SrCaMg2F8(100) surface (space group #82) by ML-r2SCAN meta-GGA -> ionization energy 8.70 eV
Al0.1875Ga0.8125As/Cd0.1875Mg0.8125S heterojunction, pseudomorphic on ZnSe0.9375Te0.0625(110) by ML-HSE06 + spin-orbit coupling (remark: this method failed a lab check) -> conduction band discontinuity ΔEc (positive if higher in Cd0.1875Mg0.8125S) 0.10 eV
V2In (space group #139) by ML-r2SCAN meta-GGA -> αV/3 at 300 K 11.1 10⁻⁶/K
Sc2SiSb3Se2 (space group #69) by ML-r2SCAN meta-GGA -> bare plasma frequency ωpl 3.66 eV
AgMg2AlTe4(100) surface (space group #121) by ML-r²SCAN+rVV10 -> surface energy σ 0.59 J m-2
TiN(001) on IrO2(100) (rutile structure) by ML-r²SCAN+rVV10 (remark: this method failed a lab check) -> reversible work per unit area to separate the interface into two free surfaces 3.15 J m-2
Co(0001) on MgSiN2(100) (β-NaFeO2 structure) by ML-r²SCAN+rVV10 (remark: this method failed a lab check) -> reversible work per unit area to separate the interface into two free surfaces 2.31 J m-2
La3ZnAlS7 (space group P63), As on S's site by ML-HSE06 hybrid DFT (remark: further charges may be stable) -> trap level Et − Ev (0/1−) 1.06 eV
Ca2PdC2(112) surface (space group #62) by ML-DFT (PBEsol) -> E_vac − EF 3.05 eV
C2/c CaGa4O7(100) on Pmc21 AlInN2(110) [wurtzite (10-10)] by ML-r²SCAN+rVV10 with HSE06 band edges -> valence band discontinuity ΔEv (positive if higher in CaGa4O7) -1.20 eV
Sc2O3 (space group Cm), (11-1) surface by ML-r2SCAN meta-GGA -> ionization energy 6.50 eV
Ti6Ge16IrTaO48 (space group P21) by ML-r²SCANh -> ΔEf -2.18 eV/atom